Approximate values: calculated results with some random noise added.

For Zr migration by the vacancy mechanism in HfO2 (Pca21, polar orthorhombic, on Hf's site, paired with a vacancy of Hf, charge -4) (remark: The r2SCAN search in 96 sites also met a path whose top is at only about 2.3 eV), approximate r²SCAN gives the energy barrier for migration within the (0 1 0) plane as 2.57 eV.
Modelling the (N_{O} + V_{La}) complex in hexagonal lanthana (P3̄m1) (remark: the host may rearrange around N_O–v_La(0); the host may rearrange around N_O(+3); N_O(+3) may not be converged) with approximate r²SCAN, one finds that the pair binding energy for (N_{O}–V_{La})× from N_{O}••• + V_{La}′′′ (> 0 is attractive) is 2.71 eV.
The predicted metastable (1+/0) charge transition level above the VBM for Hf on La's site next to Zr on La's site in hexagonal La2O3 (P-3m1), using approximate PBE0, is about 5.53 eV.
In the case of an interfacial Sn_Ge or Sn_Si defect in the Si₀.₇₅Ge₀.₂₅/Si(001) heterostructure (incorporated dose: 1.69x10^14 at/cm2) (remark: the alloy is an ordered stand-in), the shift in band alignment of Si₀.₇₅Ge₀.₂₅ with respect to silicon from approximate HSE is -0.01 eV.
We report the approximate r2SCAN (VASP, relaxed) dopant segregation energy referenced to the bulk for B in a void on the film side of the a-Ti₀.₅₀Si₀.₅₀/Si interface (wide sample 8, site 1, coordinated by 2 Ti and 4 Si) as -0.53 eV.
Using approximate r²SCAN, we find that the energy of the lowest-lying structure found with net charge -2 and pair distance 3.88 Å, referenced to the closest pair for the (C_{O} + Ge_{Zr}) complex in monoclinic zirconium dioxide is about 1.2 eV.
Next is VW on amorphous ZrO2 (remark: a learned potential made the glass), where approximate r²SCAN puts the unrelaxed work of separation at 2.97 J/m².
The energy of the lowest-lying structure found with net charge -1 and pair distance 4.29 Å, referenced to the closest pair that approximate r²SCAN assigns to the (Be_{Ga} + S_{O}) complex in beta-gallium(III) oxide is about 0.20 eV.
Approximate r²SCAN predicts the energy of the lowest-lying structure found with net charge +1 and pair distance 4.64 Å, referenced to the closest pair for N on O's site next to a vacancy of O in monoclinic ZrO2 (P21/c) to be 0.42 eV.
